Neural-network predictions for real and hypothetical materials (not simulated directly).

MgSnO2(OH)2 (C2/m) by ML-r2SCAN meta-GGA => bandgap pressure coefficient α<sub>P</sub> 53 meV/GPa